Estimates for ideal, clean interfaces

Task: estimate the estimated r²SCAN+rVV10 result for orthorhombic Pt3Ge2 (100) deposited on hexagonal V2AlC (0001).
Answer: work per unit area to separate the interface into two free surfaces 4.45 J/m^2

Q: What does estimated r²SCAN+rVV10 give for cubic Ag (111) deposited on tetragonal Ni3P (101)?
A: The work per unit area to separate the interface into two free surfaces is 2.22 J/m^2.

Task: estimate the estimated r²SCAN+rVV10 result for R-3m HgIn(10-14) on P63/mmc NiAs(10-10).
Answer: work per unit area to separate the interface into two free surfaces 1.52 J/m^2

Task: estimate the estimated r²SCAN+rVV10 result for orthorhombic W2C (101) deposited on monoclinic Ir4Si5 (100).
Answer: work per unit area to separate the interface into two free surfaces 4.14 J/m^2

Task: estimate the estimated r²SCAN+rVV10 result for rhombohedral PtTe (0001) deposited on rhombohedral RbYS2 (0001) (remark: this method failed a lab check: work of separation).
Answer: work per unit area to separate the interface into two free surfaces 0.36 J/m^2

Task: estimate the estimated r²SCAN+rVV10 result for cubic Na (111) deposited on tetragonal NbP (101).
Answer: work per unit area to separate the interface into two free surfaces 1.78 J/m^2

Q: What does estimated r²SCAN+rVV10 give for tetragonal Hf3Te2 (001) deposited on monoclinic Sb2AsS2 (20-1) (remark: this method failed a lab check: work of separation)?
A: The work per unit area to separate the interface into two free surfaces is 0.35 J/m^2.

Q: What does estimated r²SCAN+rVV10 give for cubic HfC (100) deposited on orthorhombic CrB (010)?
A: The work per unit area to separate the interface into two free surfaces is 3.79 J/m^2.

Q: What does estimated r²SCAN+rVV10 give for cubic V3Ge (100) deposited on tetragonal Sn (101)?
A: The work per unit area to separate the interface into two free surfaces is 2.67 J/m^2.

Q: What does estimated r²SCAN+rVV10 give for TiSi2 (001) (Fddd) deposited on orthorhombic FeSe2 (001) (remark: this method failed a lab check: work of separation)?
A: The work per unit area to separate the interface into two free surfaces is 2.22 J/m^2.

Q: What does estimated r²SCAN+rVV10 give for tetragonal VNi3 (101) deposited on orthorhombic Sr3P4 (110) (remark: this method failed a lab check: work of separation)?
A: The work per unit area to separate the interface into two free surfaces is 2.65 J/m^2.

Task: estimate the estimated r²SCAN+rVV10 result for hexagonal AlB2 (0001) deposited on monoclinic Ba2TiO4 (010) (remark: this method failed a lab check: work of separation).
Answer: work per unit area to separate the interface into two free surfaces 0.93 J/m^2